amorphous La59Si41 oxynitride with 13% N; ML-r2SCAN with HSE06's shift (remark: a learned potential made the glass; this method failed a lab check); predicted Tauc gap 4.66 eV
amorphous Mo53P47 oxide; ML-r2SCAN with HSE06's shift (remark: a learned potential made the glass; this method failed a lab check); predicted Tauc gap 3.91 eV
amorphous Zr62Si22Hf16 oxide; ML-r2SCAN with HSE06's shift (remark: a learned potential made the glass; this method failed a lab check); predicted Tauc gap 5.31 eV
glassy Bi0.44S0.37As0.15Te0.04; ML-r2SCAN with HSE06's shift (remark: a learned potential made the glass; this method failed a lab check); predicted Tauc gap 1.04 eV
glassy Zr0.87Bi0.08Te0.05Ox; ML-r2SCAN with HSE06's shift (remark: a learned potential made the glass; this method failed a lab check); predicted Tauc gap 4.44 eV
glassy In0.59Si0.24Ge0.17Ox; ML-r2SCAN with HSE06's shift (remark: a learned potential made the glass; this method failed a lab check); predicted Tauc gap 3.04 eV
glassy B0.39Si0.33Ge0.28Ox; ML-r2SCAN with HSE06's shift (remark: a learned potential made the glass; this method failed a lab check); predicted Tauc gap 6.16 eV
glassy Ti0.55Te0.28Sb0.09Sn0.08; ML-r2SCAN with HSE06's shift (remark: a learned potential made the glass; this method failed a lab check); predicted Tauc gap 2.04 eV
amorphous Zr59Y41 oxide; ML-r2SCAN with HSE06's shift (remark: a learned potential made the glass; this method failed a lab check); predicted Tauc gap 5.20 eV
glassy Ta0.74Hf0.14Nb0.12Ox; ML-r2SCAN with HSE06's shift (remark: a learned potential made the glass; this method failed a lab check); predicted Tauc gap 4.53 eV
glassy silicon boron aluminum oxynitride (Si0.5B0.27Al0.23O0.821N0.619); ML-r2SCAN with HSE06's shift (remark: a learned potential made the glass; this method failed a lab check); predicted Tauc gap 5.25 eV
glassy Sn0.93Te0.04Si0.03; ML-r2SCAN with HSE06's shift (remark: a learned potential made the glass; this method failed a lab check); predicted Tauc gap 0.34 eV